{"compound": "P63/mmc SrIn2P2(0001) on I-42d CuGaS2(110)", "method": "ML-r2SCAN+rVV10 with HSE06 band edges", "valence band offset ΔEv (positive if lower in CuGaS2) [eV]": 0.81}
{"compound": "Zr-Cu-Rh compound Zr4CuRh3", "space_group": "Im-3m, No. 229", "method": "ML-DFT (r2SCAN)", "G [GPa]": 30.1}
{"compound": "Ba6S5F", "space_group": "C2/m, No. 12", "method": "ML-r2SCAN+rVV10", "formation energy [eV atom⁻¹]": -2.55}
{"compound": "amorphous Ta39As21Te40", "method": "ML-r2SCAN with HSE06's shift", "remark": "a learned potential made the glass; this method failed a lab check", "estimated optical gap E_opt from Tauc extrapolation [eV]": 1.64}
{"compound": "ThSiO4", "space_group": "I41/a, No. 88", "method": "ML-DFT (r2SCAN)", "high-frequency dielectric constant ε∞": 3.96}
{"compound": "Eu-Hg-Y compound EuHgY", "space_group": "P63mc, No. 186", "method": "ML-hybrid DFT (HSE06)", "estimated energy gap [eV]": 0.00}
{"compound": "Fe(110)–Na2O(111) (antifluorite type) interface", "method": "ML-r2SCAN+rVV10", "remark": "this method failed a lab check", "W_sep [J/m2]": 0.60}
{"compound": "Pm-3m LaAlO3(110) on Fm-3m HgF2(110)", "method": "ML-r2SCAN+rVV10 with HSE06 band edges", "valence band offset ΔEv (positive if lower in HgF2) [eV]": 1.72}